(100)-oriented CaPbV2O8 surface (C2/m) by ML-r²SCAN => surface energy 0.57 J/m²
(01-12)-oriented NaAlS2 surface (R-3c), from the bulk band edges by ML-HSE => ionization potential 6.31 eV
AlGa7P8 (F-43m), Ga–Al antisite pair, charge: 0 by ML-r²SCAN+rVV10 => energy to exchange two nearby atoms -0.06 eV
Pt (100)/1L ZrSe3 by ML-r²SCAN+rVV10 with HSE06 band edges (remark: this method failed a lab check) => electron barrier 0.27 eV
Al (111)–Hf-ended orthorhombic perovskite-structured SrHfO3 (101) interface by ML-r²SCAN+rVV10 (remark: this method failed a lab check) => work of separation 1.24 J/m²
BaSnSi3O9 (P-6c2), F on O's site, in the growth that favours it most by ML-r²SCAN with HSE06 band edges (remark: further charges may be stable) => formation energy with Fermi level in mid gap 0.73 eV
Ba2TaIn2GaO9 (P3c1) by ML-r²SCAN => hole mass 2.80 m_e
amorphous Zr46Hf27Y16Al11 oxide by ML-r²SCAN+rVV10 (remark: a learned potential made the glass) => density 6.38 g/cm³
Ba5Zr2Sc2ZnBi2O16 (P-1) by ML-DFT-LDA => electronic permittivity 5.06
interface of Cd0.9375Hg0.0625S with In0.75Ga0.25As0.875P0.125 (substrate: InP(001)) by ML-HSE06+SOC (remark: this method failed a lab check) => electron barrier from the first layer into the second -0.10 eV
CaO (Fm-3m), Na on Ca's site, in the growth that favours it most by ML-r²SCAN with HSE06 band edges (remark: further charges may be stable) => formation energy with Fermi level in mid gap -0.84 eV
TiSi (Cmcm), Si–Ti antisite pair, charge: 0 by ML-r²SCAN => energy to exchange two nearby atoms 4.79 eV